Rough figures, taken from calculations and perturbed at random

compound	case	method	binding energy associated with C_O(-1) + Ca_Hf(-2) → C_O–Ca_Hf(-3) [eV]
monoclinic HfO2	Ca substituting for Hf immediately neighbouring the C-on-O substitution	approximate HSE06	-0.53